A fitted model's guesses for real and hypothetical materials

Calculations on monoclinic BaCrF₆ (C2/m) with ML-r²SCAN+U yield a VB1–VB2 splitting in the spin channel of the VBM of 0.045 eV.
Calculations on tetragonal F₅GaNi (I4̄2d) with ML-r²SCAN+U yield a VB1–VB2 splitting in the spin channel of the VBM of 0.013 eV.
With ML-r2SCAN meta-GGA, we obtain for orthorhombic Fe₆O₁₄ReSb (C222₁) a VB1–VB2 splitting in the spin channel of the VBM of 0.066 eV.
Calculations on triclinic Br₆Tl₂U (P1̄) with ML-r²SCAN+rVV10 yield a VB1–VB2 splitting in the spin channel of the VBM of 0.051 eV.
With ML-r²SCAN+U, we obtain for orthorhombic Ba₆Bi₃FeNb₅O₂₅ (P2₁2₁2₁) a VB1–VB2 splitting in the spin channel of the VBM of 0.023 eV.
Calculations on monoclinic CsNpO₅Sc (C2/c) with ML-r²SCAN+U yield a VB1–VB2 splitting in the spin channel of the VBM of 0.382 eV.
With ML-r²SCAN+U+rVV10, we obtain for CoCrS2Br2 (Pmm2) a VB1–VB2 splitting in the spin channel of the VBM of 0.150 eV.
With ML-r²SCAN+rVV10, we obtain for Ce2GeCl2 (P-3m1) a VB1–VB2 splitting in the spin channel of the VBM of 0.004 eV.
With ML-r²SCAN+U, we obtain for Ni2MnTaO6 (P-1) a VB1–VB2 splitting in the spin channel of the VBM of 0.369 eV.
With ML-r²SCAN+U, we obtain for monoclinic FeMg₂Nb₂O₈ (C2/c) a VB1–VB2 splitting in the spin channel of the VBM of 0.006 eV.
With ML-r²SCAN+U, we obtain for orthorhombic C₂FeO₅ (Pbcn) a VB1–VB2 splitting in the spin channel of the VBM of 0.006 eV.
With ML-r2SCAN meta-GGA, we obtain for CuP4O11 (Cm) a VB1–VB2 splitting in the spin channel of the VBM of 0.030 eV.